formula & space group & functional & lowest photon energy with direct absorption coefficient α$_{dir}$ ≥ 1 μm⁻¹ [eV] \\
\hline
monoclinic Rb$_2$CeBr$_4$Cl$_2$ & C2/m, #12 & ML-r2SCAN+rVV10 shifted to the HSE06 gap & 2.92 \\